Machine-learning estimates for known or invented materials (not simulated directly).

Within ML-r²SCAN, a Zr2C(111) slab in Pbcn is found to have an oxygen adsorption energy calculated with the r²SCAN functional of -3.66 eV.
Within an ML model of the study of adsorption in HSE06 (starting from r2SCAN's structures), the (001) facet of hausmannite (Mn3O4) is found to have an OH adsorption energy (HSE06) of 0.82 eV.
Within an ML model of the study of adsorption in HSE06 (starting from r2SCAN's structures), an YZrAs2(0001) slab in R-3m is found to have an Ead of H using HSE06 of -0.89 eV.
Within ML-RPBE, an Os3Ir4(107) slab in I4/mmm is found to have a H adsorption energy (RPBE) of -0.42 eV.
The (001) surface of VPd2 in Pm was studied in ML-r²SCAN, where its oxygen adsorption energy calculated with the r²SCAN functional equals -0.09 eV.
Within an ML model of the study of adsorption in HSE06+D4 (starting from r2SCAN's structures), a BaIrSn2(110) slab in Cmcm is found to have a ΔE_ads(CO) at the HSE06-D4 level of -1.82 eV.
Within ML-RPBE, an YZrNi6B(10-11) slab in P-6m2 is found to have a H adsorption energy (RPBE) of -0.74 eV.
a Hf3TaN2(130) slab in Cmcm was studied in ML-RPBE, where its ΔE_COOH* (RPBE) equals -2.48 eV.
an ordered Li3Sn0.5Ge0.5(001) slab in P4/mmm was studied in ML-RPBE, where its H adsorption energy (RPBE) equals -0.13 eV.
The (10-14) surface of YPaC2 in R-3m was studied in an ML model of the study of adsorption in HSE06 (starting from r2SCAN+rVV10's structures), where its Ead of H using HSE06 equals -0.97 eV.
a TaRh2(010) slab in Immm was studied in ML-BEEF-vdW, on RPBE's structures, where its BEEF-vdW adsorption energy of CO equals -1.73 eV.
Within ML-RPBE, a Bi3RhTe2(201) slab in C2/c is found to have a H adsorption energy (RPBE) of 0.24 eV.
a ZrNbGa4(001) slab in Cmcm was studied in an ML model of the study of adsorption in HSE06 (starting from r2SCAN's structures), where its Ead of O using HSE06 equals -0.80 eV.
Within ML-RPBE, the (211) surface of Ni15RhZn4 in P4/mmm is found to have an O adsorption energy (RPBE) of 0.01 eV.
a Sc2SnS4(100) slab in C2/m was studied in an ML model of the study of adsorption in HSE06+D4 (starting from r2SCAN+rVV10's structures), where its HSE06-D4 Ead of S equals 0.64 eV.
The (001) surface of WMo2N6 in P-1 was studied in an ML model of the study of adsorption in HSE06 (starting from r2SCAN's structures), where its Ead of H using HSE06 equals -1.03 eV.